Rough figures, taken from calculations and perturbed at random

approximate HSE06 predicts that a Te atom occupying a Si site paired with a Cl atom at an interstitial site in diamond cubic Si (remark: Te_Si–Cl_i(+3) is lower with its parts further apart; at or just beyond a band edge in HSE06) has a ε(+3/+1) referenced to the valence band edge of 0.09 eV. approximate HSE06 gives a complex of Si replacing a Ge atom and a vacant O site in hexagonal GeO2 (remark: Si_Ge–v_O(+2) may not be converged) a ε(+2/0) above the valence band maximum of 2.66 eV. approximate HSE06 predicts that the C-on-Si substitution adjacent to a single Na interstitial in α-quartz SiO2 (remark: the host may rearrange around C_Si–Na_i(-1); C_Si–Na_i can rearrange into a lower defect) has an energy of the 0/-1 transition above the valence band top of 6.29 eV. approximate HSE06 predicts that substitutional Ca on the Hf site with the Si-on-Hf substitution as its nearest neighbour in monoclinic HfO2 (remark: the host may rearrange around Ca_Hf–Si_Hf(0)) has a E(0/-2) − E_VBM of 1.74 eV. approximate HSE06 predicts that S on N's site next to interstitial N in wurtzite AlN (remark: the host may rearrange around S_N–N_i(-2)) has a 0/-2 level, VBM-referenced of 4.31 eV. approximate HSE06 predicts that Al at an Y site paired with a N_O substitution in bixbyite Y2O3 has a location of ε(+4/+3) above the valence band edge of 0.76 eV. approximate HSE06 gives O on F's site next to a vacancy of Ca in CaF2 (Fm-3m) (remark: O_F–v_Ca(+1) can rearrange into a lower defect; the host may rearrange around O_F–v_Ca(+1); O_F–v_Ca can rearrange into a lower defect) a +2/+1 charge-state transition energy above the VBM of 0.96 eV. approximate HSE06 gives P on Si's site in zircon, ZrSiO4 a +1/-1 charge-state transition energy above the VBM of 5.98 eV. approximate HSE06 gives O replacing a C atom paired with substitutional S on the C sublattice in diamond (C) (remark: O_C–S_C(0) has rearranged away from the named sites; O_C–S_C(-1) has rearranged away from the named sites) an energy of the 0/-1 transition above the valence band top of 4.1 eV. approximate HSE06 predicts that C occupying one P site with a single P vacancy as its nearest neighbour in zinc-blende InP has a location of ε(+2/0) above the valence band edge of 0.38 eV. approximate HSE06 predicts that a nearest-neighbor pair of interstitial hydrogen and phosphorus in place of one silicon atom in SiGe, ordered as zinc blende (the real alloy is random) (remark: P_Si–H_i(+2) can rearrange into a lower defect) has a location of ε(+2/0) above the valence band edge of -0.2 eV. approximate HSE06 gives oxygen replacing an arsenic atom in cubic AlAs a ε(0/-1) − E_V of 1.53 eV. approximate HSE06 gives the nearest-neighbour pair of Ti at a site normally held by Mg and the N-on-O substitution in rock-salt MgO a +1/0 charge-state transition energy above the VBM of 3.6 eV. approximate HSE06 predicts that a vacant W site in 2H-WSe2 (P63/mmc) has a thermodynamic charge transition level (-1/-2) from the valence band of 1.29 eV. approximate HSE06 predicts that a missing silicon atom in β-Si3N4 (remark: v_Si(-4) may not be converged; v_Si can rearrange into a lower defect) has an energy of the -3/-4 transition above the valence band top of 4.03 eV. approximate HSE06 predicts that Si on As's site next to a vacancy of As in c-BAs (remark: Si_As–v_As(-1) can rearrange into a lower defect; Si_As–v_As(-2) can rearrange into a lower defect) has a position of the -1/-2 level above the VBM of 2.12 eV. approximate HSE06 gives the first-neighbour pair formed by Mg on the Zr sublattice and substitutional N on the O site in monoclinic ZrO2 (remark: Mg_Zr–N_O(+5) has rearranged away from the named sites; Mg_Zr–N_O(+5) may not be converged) a +5/+3 ionization level above the VBM of 0.98 eV. approximate HSE06 predicts that a single Al atom replacing La as a nearest neighbour of one Ge atom in place of a host La atom in A-La2O3 has a thermodynamic charge transition level (-1/-3) from the valence band of 4.29 eV. approximate HSE06 predicts that the 1NN complex of a vacancy left by a missing S atom with the N-on-S substitution in molybdenite (MoS2) (P63/mmc) (remark: N_S–v_S(-2) has its parts in two layers; at or just beyond a band edge in HSE06) has a -1/-2 charge-state transition energy above the VBM of 1.67 eV. approximate HSE06 gives C in place of one Si atom next to a Mg_Si substitution in 4H-SiC a 0/-1 ionization level above the VBM of 0.99 eV. approximate HSE06 gives Si on Hf's site in HfZrO4 (Pc) (an ordered alloy) a ε(0/-1) above the valence band maximum of 5.05 eV. approximate HSE06 gives substitutional Li on the Ga sublattice beside Fe in place of one Ga atom in monoclinic Ga2O3 a position of the -1/-2 level above the VBM of 1.84 eV. approximate HSE06 predicts that the nearest-neighbour configuration of Ga substituting for Zn and one O atom in an interstitial position in crystalline InGaZnO4, with Ga and Zn ordered in rows has a +1/-1 ionization level above the VBM of 1.61 eV. approximate HSE06 gives the first-neighbour pair formed by the O monovacancy and Ga at a site normally held by Zn in wurtzite ZnO a ε(+3/+1) above the valence band maximum of 1.79 eV.